Calculated results with some random noise added

Task: estimate the approximate HSE result for the $\mathrm{S_{N}}$–$\mathrm{C_{B}}$ center in BN (F$\bar{4}$3m) (remark: C_B–S_N can rearrange into a lower defect).
Answer: pair binding energy for $\mathrm{C_{B}}^{×}$ + $\mathrm{S_{N}}^{•}$ ⇌ ($\mathrm{C_{B}}$–$\mathrm{S_{N}}$)$^{•}$ (positive = bound) 0.78 eV

Q: What does approximate HSE give for Y on Al's site next to a vacancy of Al in α-Al2O3 (R-3c) (remark: Y_Al–v_Al(+1) can rearrange into a lower defect; the host may rearrange around Y_Al–v_Al(+1); Y_Al–v_Al can rearrange into a lower defect; the host may rearrange around v_Al(+1); v_Al can rearrange into a lower defect)?
A: The pair binding energy for $\mathrm{Y_{Al}}^{×}$ + $\mathrm{Va_{Al}}^{•}$ ⇌ ($\mathrm{Y_{Al}}$–$\mathrm{Va_{Al}}$)$^{•}$ (positive = bound) is 1.22 eV.

Q: What does approximate HSE give for Cl on O's site next to Na on Zn's site in wurtzite ZnO (P63mc) (remark: a level of Na_Zn may be missing)?
A: The pair binding energy for E$_F$ at the VBM (positive = bound) is 0.48 eV.

Task: estimate the approximate r²SCAN result for fluorine diffusing interstitially in α-quartz SiO$_2$ (singly negative).
Answer: migration energy (E$_m$) parallel to [0 0 1] 0.03 eV

Task: estimate the approximate HSE result for the $\mathrm{H_{i}}$–$\mathrm{C_{O}}$ center in ZrHfO$_4$ (Pc) (an ordered alloy).
Answer: charge-state transition level (3+/+) under the CBM 2.78 eV

Task: estimate the approximate HSE result for Cr migration by the interstitial mechanism in WSe2 (P63/mmc) (bulk 2H, charge +1, unpaired electrons: 5).
Answer: migration energy barrier E$_m$ parallel to the (0 0 1) plane 0.67 eV

Task: estimate the approximate HSE result for P on Si's site next to a vacancy of N in beta-Si3N4 (P63/m) (remark: P_Si–v_N can rearrange into a lower defect).
Answer: pair binding energy for $\mathrm{P_{Si}}$′ + $\mathrm{Va_{N}}$′′ ⇌ ($\mathrm{P_{Si}}$–$\mathrm{Va_{N}}$)′′′ (positive = bound) 3.13 eV

Q: What does approximate HSE give for Si on In's site next to a vacancy of Ga in CuAu-I ordered InGaAs2 (P-4m2) (an ordered alloy) (remark: Si_In–v_Ga can rearrange into a lower defect)?
A: The charge-state transition level (−/2−) under the CBM is 0.12 eV.